Surrogate-model predictions

When the interface between Cd (0001) and SrMoO₄ (001) (scheelite structure) is calculated with ML-predicted r²SCAN+rVV10 (remark: this method failed a lab check: a work of adhesion's change between two substrates), the W_sep is 0.38 J m⁻².
When P6/mmm FeSn(0001) on P42/mnm RuO2(101) is calculated with ML-predicted r²SCAN+rVV10, the W_sep is 3.35 J m⁻².